Estimates, from a fitted model

# ML-estimated highest phonon frequency [cm⁻¹]
RbTiNO 890
RbTiOF4 952
Ba3In2P4 305
Mg2As0.18P1.82O7 1224
Mo0.7W1.3Se4 338
BiGa3B4O12 1323
K2HfP2O8 1147
Ce2ZrS5 339
Rb2PdCl4 (rubidium tetrachloropalladate) 328
Fe2S3O8 1093
LaFe0.9Ni0.1O3 658
KCuCl2.8F0.2 375
O4OsSr2 703
Rb2AgBiBr6 179
hexagonal Hf3SiC2 [P63/mmc] 648
Zr6Ti2Tl2H2O9 896